ML-r2SCAN+rVV10 predicts that I4/mmm Ca4As2O(001) on Pm-3m HoRh(110) (remark: this method failed a lab check) has a work of separation of 1.4 J/m².
ML-r2SCAN+rVV10 gives R-3m KErS2(10-11) on Pnma YF3(111), fit 2 (remark: this method failed a lab check) a work of separation of 0.8 J/m².
ML-r2SCAN+rVV10 gives I4/mmm TiAl3(001) grown on P63/mmc Zr2InN(10-10), coincidence cell 3 (remark: this method failed a lab check) a work of separation of 2.2 J/m².
ML-r2SCAN+rVV10 gives P63/mmc WS2(0001) on R-3 SbI3(01-12) (remark: this method failed a lab check) a work of separation of 0.2 J/m².
ML-r2SCAN+rVV10 predicts that P4/mmm NbRu(101) grown on F-43m ScPtSb(100) (remark: this method failed a lab check) has a work of separation of 2.8 J/m².
ML-r2SCAN+rVV10 gives P63/mmc Pm(0001) grown on I4/mmm La2BiO2(101) (remark: this method failed a lab check) a work of separation of 1.8 J/m².
ML-r2SCAN+rVV10 predicts that Cmce BaB2Se6(001) on I-42d CuGaS2(110) (remark: this method failed a lab check) has a work of separation of 0.3 J/m².
ML-r2SCAN+rVV10 gives Fm-3m ThN(100) on Fd-3m YNi2(111) (remark: this method failed a lab check) a work of separation of 2.4 J/m².